Approximate values from a learned model (not calculations):

1. YTaSn2 (No. 129): ML-DFT-r2SCAN Drude plasma frequency 3.47 eV
2. Hf2CS2 (No. 166): ML-r2SCAN+D4 bulk modulus B0 56 GPa
3. CuAlSi2As4 (No. 82), Ni in an interstitial position (Ni_{i}): an ML model of the study of a defect (r2SCAN, against HSE06's band edges) (remark: further charges may be stable) defect formation energy E_f (EF at midgap, most favorable chemical potentials) 1.56 eV
4. glassy S0.59Ge0.26As0.15: ML-r2SCAN+rVV10 (remark: a learned potential made the glass) gravimetric density 3.03 g/cm³
5. La2CuSe (Cmm2), (001) surface: ML-DFT-r2SCAN ΔE_CH3* (r2SCAN) 0.02 eV
6. Sc5Cl8 (C2/m): ML-r2SCAN+rVV10 shear elastic modulus 18.3 GPa
7. tetragonal Sr3SiO5 (100) with an orthorhombic Na2S5 (011) overlayer: ML-r2SCAN+rVV10 (remark: this method failed a lab check) ideal work of separation (W_sep) 0.68 J/m²
8. MgRh/diamond (111): ML-r2SCAN with HSE06 band edges (remark: this method failed a lab check) barrier height ΦBn 4.26 eV